Surrogate-model predictions

{"formula": "CaAgAs(0001) covered by AlB2-type YSi2(11-20)", "xc": "surrogate r2SCAN+rVV10", "remark": "this method failed a lab check: work of separation", "work of interfacial separation [J m-2]": 0.82}